Approximate values from a learned model for known or invented materials

When triclinic Tl(BF4)F [P-1] is calculated with ML-r2SCAN, the hole mass is 4 m_e.
We ran ML-r²SCAN+rVV10 on C10Li14NO5V [P21] and found that its hole mass is 5 m_e.
When trigonal Mg2GeBr6 [P-31m] is calculated with ML-r²SCAN+rVV10, the hole mass is 1.4 m_e.
When tetragonal SrAg2Se2 [I41/amd] is calculated with ML-r²SCAN+rVV10, the hole mass is 0.8 m_e.
When tetragonal Th9O10Te8 [I4/mmm] is calculated with ML-r²SCAN+rVV10, the hole mass is 0.5 m_e.
We ran ML-r2SCAN on monoclinic CaInNbO5 [C2/c] and found that its hole mass is 3.2 m_e.
We ran ML-r2SCAN on K2NiSb2 [Cmmm] and found that its hole mass is 1.2 m_e.
We ran ML-r²SCAN+rVV10 on orthorhombic Cs2NaInP2 [Ibam] and found that its hole mass is 1.4 m_e.